Estimates from a network trained on simulations for real and hypothetical materials (not simulated directly)

[ML-r²SCAN] MoRuMn (P-6m2): estimated band gap = 0.0 eV
[ML-r²SCAN+rVV10] Bi2GeTe4 (R-3m), at 300 K: isotopically pure lattice thermal conductivity = 1.2 W/(m K)
[ML-BEEF-vdW, on RPBE's structures] CaRu(BO3)2 (R-3), (10-14) face: adsorption energy of H by BEEF-vdW = -0.6 eV
[ML-r²SCAN+rVV10] silicon hafnium oxide glass (Hf/(Si+Hf) = 0.21) (remark: a learned potential made the glass): formation energy = -3.1 eV/atom
[ML-LDA] Ca2Fe2C3 (C2/m), (20-3) face: surface energy = 1.4 J/m2
[ML-RPBE] Cu16Ga15WSe24S8 (P1), (010) face: adsorption energy of H by RPBE = 0.1 eV
[ML-r²SCAN] Zn3LaScN4 (P1): estimated band gap = 1.6 eV
[ML-r²SCAN with HSE06 band edges] Cu2BeSiSe4 (Pmn2_1), vacant copper site (VCu) (remark: further charges may be stable): transition level above valence band (0/-1) = 0.1 eV
[ML-r²SCAN] Ag3Rb5O4 (R-3m): shear modulus = 11 GPa
[ML-r²SCAN] CoPtTe4 (P2/m): plasma frequency = 4.0 eV
[ML-r²SCAN] Y3MnPt12 (P4/mmm), (001) surface: work function = 4.8 eV
[ML-r²SCAN] Ba6LiGe3Au2 (P3m1): shear modulus = 10 GPa
[ML-r²SCAN+U] Ni2Ga2O5 (Cm): estimated band gap = 1.9 eV
[ML-r²SCAN with HSE06's shift] amorphous La50Y24Ta23Ge3 oxide (remark: a learned potential made the glass; this method failed a lab check): estimated Tauc gap = 5.1 eV
[ML-r²SCAN+U] CaMnO(BO3) (Pnma): hole mass = 2.4 m_e
[ML-HSE06 + spin-orbit coupling] AlP1−xSbx (x = 0.5)–InSb heterointerface, strained to InAs0.125P0.875 (110) (remark: this method failed a lab check): electron barrier from the first layer into the second = -0.4 eV
[ML-HSE06] Ca3Al2N4 (C2/c), silicon on the aluminum site (SiAl) (remark: further charges may be stable): transition level above valence band (+1/0) = 3.7 eV
[ML-r²SCAN] NiZn4Si6 (I-42m): energy of formation = 0.1 eV/atom
[ML-HSE06] SiLaOx glass (Si:La = 77:23) (remark: a learned potential made the glass): estimated gap with tail states = 5.8 eV
[ML-r²SCAN] ZnTi2Co (F-43m): energy of formation = -0.2 eV/atom
[ML-r²SCAN+rVV10] Rh(001) bonded to GaPO4(01−12) (remark: this method failed a lab check): work of separation = 1.2 J/m²
[ML-r²SCAN] BaSrBMoO6 (P1): shear modulus = 48 GPa
[ML-r²SCAN] bcc tungsten, S as a dilute alloying solute: heat of solution from its element = 2.8 eV
[ML-r²SCAN] HfW3SeO13 (P2_13), (100) face, from the bulk band edges: ionization energy = 9.1 eV